According to ML-DFT (r2SCAN), K5Na5Be5Br12F8 [P-1, no. 2] has an electronic permittivity of 2.44.

According to ML-DFT (r2SCAN), Ca5Se4S [Immm] has an electronic permittivity by r2SCAN of 4.96.

According to ML-hybrid DFT (HSE06), Ag2K3O8 [P4bm, no. 100] has an electronic permittivity of 3.46.

At the ML-HSE06, on the structure from r²SCAN+rVV10 level, SrGeTe2 [Cm, no. 8] shows an electronic permittivity in HSE06 of 11.9.

At the ML-r²SCANh level, sodium zinc orthophosphate [P63, no. 173] shows an electronic permittivity of 2.41.

At the ML-hybrid DFT (HSE06) level, GaSi3N5 [P63/m, no. 176] shows an electronic permittivity of 4.03.

According to ML-DFT (r2SCAN), Mg2BeN2 [R-3m] has an electronic permittivity by r2SCAN of 4.27.

At the ML-DFT (r2SCAN) level, USe15O48 [R-3, no. 148] shows an electronic permittivity by r2SCAN of 3.78.

According to ML-r²SCAN and HSE06, CsCuZnF6 [R-3, no. 148] has an electronic permittivity of 2.64.

At the ML-hybrid DFT (HSE06) level, ordered Si0.5Sn0.5F3 [Fm-3m, no. 225] shows an electronic permittivity of 2.14.

At the ML-r²SCAN and r²SCAN+rVV10 level, SrSc2Te4 [I-42d, no. 122] shows an electronic permittivity of 10.6.

According to ML-hybrid DFT (HSE06), trizinc diborate [P-1, no. 2] has an electronic permittivity of 2.85.